# Values estimated by a neural network

We ran ML-r2SCAN with HSE06 band edges on the N_O defect in orthorhombic Al2W3O12 (remark: further charges may be stable) and found that its E(0/-1) - E_VBM is 2.69 eV. When the V_N defect in monoclinic C6H19N4O7P [P21] is calculated with ML-r2SCAN with HSE06 band edges (remark: further charges may be stable), the E(0/-1) - E_VBM is 3.94 eV. We ran ML-DFT-HSE06 on the N_O defect in monoclinic SbY3O6 [C2] (remark: further charges may be stable) and found that its E(0/-1) - E_VBM is 0.83 eV. When the Be_Hg defect in rhombohedral HgCdTeSe [R3m] is calculated with ML-r2SCAN+rVV10 with HSE06 band edges (remark: further charges may be stable), the E(0/-1) - E_VBM is 0.82 eV. We ran ML-DFT-HSE06 on the S_Cd defect in cubic CdGa2S4 [Fd-3m] (remark: further charges may be stable) and found that its E(0/-1) - E_VBM is 1.72 eV. We ran ML-DFT-HSE06 on the V_Se defect in triclinic ordered Ag2Te0.75Se0.25 [P1] (remark: further charges may be stable) and found that its E(0/-1) - E_VBM is 0.64 eV. We ran ML-DD-RSH-CAM on the Zr_Dy defect in double perovskite Sr2DyNbO6 (remark: further charges may be stable; 4f levels left out) and found that its E(0/-1) - E_VBM is 5.80 eV. When the Mn_Sc defect in rhombohedral ScBO3 [R-3c] is calculated with ML-DD-RSH-CAM (remark: further charges may be stable), the E(0/-1) - E_VBM is 3.84 eV. We ran ML-r2SCAN with HSE06 band edges on the Li_Mg defect in trigonal Sr3MgTa2O9 [P-3m1] (remark: further charges may be stable) and found that its E(0/-1) - E_VBM is 0.78 eV. We ran ML-DFT-HSE06 on the Si_K defect in trigonal BaK2SiPo4 [P3121] (remark: further charges may be stable) and found that its E(0/-1) - E_VBM is 1.15 eV. When the O_F defect in monoclinic HoMoO4F [C2/m] is calculated with ML-DFT-HSE06 (remark: further charges may be stable; 4f levels left out), the E(0/-1) - E_VBM is 2.81 eV. When the S_Na defect in tetragonal NaAcTiO4 [P4/nmm] is calculated with ML-r2SCAN with HSE06 band edges (remark: further charges may be stable), the E(0/-1) - E_VBM is 2.62 eV. We ran ML-r2SCAN with HSE06 band edges on the H_i defect in orthorhombic Al2Mo3O12 (remark: further charges may be stable) and found that its E(0/-1) - E_VBM is 5.05 eV. When the Ag_Si defect in trigonal SiC [P3m1] is calculated with ML-r2SCAN with HSE06 band edges (remark: further charges may be stable), the E(0/-1) - E_VBM is 1.48 eV. When the P_S defect in monoclinic ZrS3 [P21/m] is calculated with ML-DD-RSH-CAM (remark: further charges may be stable), the E(0/-1) - E_VBM is 1.45 eV. When the V_S defect in tetragonal AgCuCdSiS4 [I-4] is calculated with ML-r2SCAN with HSE06 band edges (remark: further charges may be stable), the E(0/-1) - E_VBM is 1.98 eV. When the V_Sb defect in monoclinic Ba2ZnSbAs [P21/m] is calculated with ML-r2SCAN+rVV10 with HSE06 band edges (remark: further charges may be stable), the E(0/-1) - E_VBM is 0.88 eV. We ran ML-r2SCAN with HSE06 band edges on Mg vacancy in MgTcN2 [P63/mmc] (remark: further charges may be stable) and found that its E(0/-1) - E_VBM is 0.05 eV. We ran ML-r2SCAN with HSE06 band edges on the Mg_Ga defect in cubic GaAs [F-43m] (remark: further charges may be stable) and found that its E(0/-1) - E_VBM is 0.02 eV. When the O_As defect in tetragonal MgGeAs2 [I-42d] is calculated with ML-r2SCAN with HSE06 band edges (remark: further charges may be stable), the E(0/-1) - E_VBM is 0.72 eV. When the V_Ce defect in monoclinic K2CeMgS4 [P2/m] is calculated with ML-DFT-HSE06 (remark: further charges may be stable), the E(0/-1) - E_VBM is 1.35 eV. We ran ML-r2SCAN with HSE06 band edges on the Li_Sr defect in monoclinic Sr2CaMoO6 [P21/c] (remark: further charges may be stable) and found that its E(0/-1) - E_VBM is 1.29 eV. When the Sb_Te defect in rhombohedral InSiTe [R-3m] is calculated with ML-DFT-HSE06 (remark: further charges may be stable), the E(0/-1) - E_VBM is 0.05 eV. When N on O's site in SrCaO2 [I41/amd] is calculated with ML-DFT-HSE06 (remark: further charges may be stable), the E(0/-1) - E_VBM is 2.55 eV. When Li on Zn's site in La3ZnAlS7 [P63] is calculated with ML-DFT-HSE06 (remark: further charges may be stable), the E(0/-1) - E_VBM is 0.42 eV. When the Sb_Ge defect in tetragonal Ca2GeO4 [I4/mmm] is calculated with ML-DFT-HSE06 (remark: further charges may be stable), the E(0/-1) - E_VBM is 4.13 eV. We ran ML-DFT-HSE06 on Se on P's site in CsTh2As2P [P3m1] (remark: further charges may be stable) and found that its E(0/-1) - E_VBM is 1.51 eV. We ran ML-DFT-HSE06 on the Sb_Se defect in monoclinic ZrSe3 [P21/m] (remark: further charges may be stable) and found that its E(0/-1) - E_VBM is 0.73 eV. We ran ML-DFT-HSE06 on Nb on Zr's site in ZrO2 [P21/c] (remark: further charges may be stable) and found that its E(0/-1) - E_VBM is 4.38 eV. We ran ML-DD-RSH-CAM on the V_As defect in tetragonal K3Y4Mg2Be2In2As11 [I-4] (remark: further charges may be stable) and found that its E(0/-1) - E_VBM is 0.88 eV. We ran ML-r2SCAN with HSE06 band edges on the Li_B defect in triclinic C9H17B10NO [P-1] (remark: further charges may be stable) and found that its E(0/-1) - E_VBM is 2.68 eV. We ran ML-r2SCAN with HSE06 band edges on the Li_Sr defect in monoclinic SrAu2F8 [P21/c] (remark: further charges may be stable) and found that its E(0/-1) - E_VBM is 1.66 eV.